A fitted model's guesses for materials that may not exist.

- film of YPt₃ on AlN(0001̄): ML-r²SCAN with HSE06 band edges (remark: this method failed a lab check) Schottky barrier to the conduction band 2.87 eV
- YSn3 on 3C-SiC(001): ML-r²SCAN with HSE06 band edges (remark: this method failed a lab check) Schottky barrier to the conduction band 0.33 eV
- YIr2 on Si(110): ML-r²SCAN with HSE06 band edges (remark: this method failed a lab check) Schottky barrier to the conduction band 0.54 eV
- film of ScNi on SiGe(001): ML-r²SCAN with HSE06 band edges (remark: this method failed a lab check) Schottky barrier to the conduction band 0.33 eV
- film of CaAu₅ on β-Ga₂O₃(100): ML-r²SCAN with HSE06 band edges (remark: this method failed a lab check) Schottky barrier to the conduction band 0.33 eV
- film of Ti₂Ga₃ on GaN(101̄0): ML-r²SCAN with HSE06 band edges (remark: this method failed a lab check) Schottky barrier to the conduction band 0.65 eV
- TaPt3 on BeTe(001): ML-r²SCAN with HSE06 band edges (remark: this method failed a lab check) Schottky barrier to the conduction band 2.09 eV
- Y5Sn3 on AlN(10-10): ML-r²SCAN with HSE06 band edges (remark: this method failed a lab check) Schottky barrier to the conduction band 2.34 eV
- film of FeNi₃ on InGaAs₂(001): ML-r²SCAN with HSE06 band edges (remark: this method failed a lab check) Schottky barrier to the conduction band 0.01 eV
- film of YRh₂ on c-BN(110): ML-r²SCAN with HSE06 band edges (remark: this method failed a lab check) Schottky barrier to the conduction band 2.46 eV
- film of LaH₂ on GaN(0001): ML-r²SCAN with HSE06 band edges (remark: this method failed a lab check) Schottky barrier to the conduction band 0.27 eV
- film of TiSb on ZnO(0001̄): ML-r²SCAN with HSE06 band edges (remark: this method failed a lab check) Schottky barrier to the conduction band -0.08 eV
- Ti3Pt5 on GaSb(110): ML-r²SCAN with HSE06 band edges (remark: this method failed a lab check) Schottky barrier to the conduction band 0.34 eV
- film of IrSi on diamond(001): ML-r²SCAN with HSE06 band edges (remark: this method failed a lab check) Schottky barrier to the conduction band 4.78 eV
- film of Pt₃Ga on H-terminated diamond(111): ML-r²SCAN with HSE06 band edges (remark: this method failed a lab check) Schottky barrier to the conduction band 4.77 eV
- film of TiC on ZnO(0001̄): ML-r²SCAN with HSE06 band edges (remark: this method failed a lab check) Schottky barrier to the conduction band -0.15 eV